Estimated by a model fitted to DFT

| Compound | Theory | Remark | Ideal work of separation [J/m^2] |
|---|---|---|---|
| Pm-3m VIr3(111) on P6422 TaSi2(0001) | ML-r2SCAN+rVV10 | - | 5.5 |
| trigonal IrGe4(0001)/D03 LaMg3(111) | ML-r2SCAN+rVV10 | - | 2.8 |
| fcc Cu(110)/trigonal SiO2(10-11) | ML-r2SCAN+rVV10 | this method failed a lab check: work of separation | 1.9 |
| interface between Na(110) and HfSi(111) | ML-r2SCAN+rVV10 | this method has passed no lab check, and failed one on pairs that react | 1.1 |
| fcc Ac(111)/cubic V3Sn(111) | ML-r2SCAN+rVV10 | - | 2.6 |
| tetragonal RbAgO(110)/trigonal Ge2Sb2Te5(0001) | ML-r2SCAN+rVV10 | - | 0.3 |
| hexagonal HfB2(10-11)/hexagonal TaB2(10-12) | ML-r2SCAN+rVV10 | - | 3.3 |
| fcc Ag(111)/monoclinic Ta6S(001) | ML-r2SCAN+rVV10 | - | 3 |
| orthorhombic PtO2(010)/cubic YNiBi(110) | ML-r2SCAN+rVV10 | - | 3.9 |
| interface between Ni(001) and B-ended MgB2(0001) | ML-r2SCAN+rVV10 | this method has passed no lab check, and failed one on pairs that react | 5.3 |
| monoclinic Ni3Sn4(001)/rhombohedral LaCuO3(01-12) | ML-r2SCAN+rVV10 | - | 2.9 |
| tetragonal TaO2(101)/L21 Co2FeAl(110) | ML-r2SCAN+rVV10 | - | 2.5 |
| hexagonal Ta2GaC(0001)/hexagonal Mo2GaC(0001) | ML-r2SCAN+rVV10 | - | 6.7 |
| cubic La(111)/cubic ScPtSb(110) | ML-r2SCAN+rVV10 | this method failed a lab check: work of separation | 2.2 |
| fcc Rh(110)/trigonal SiTe2(01-11) | ML-r2SCAN+rVV10 | - | 3.3 |
| bcc Nb(100)/rhombohedral Ni3Se2(10-11) | ML-r2SCAN+rVV10 | - | 3.3 |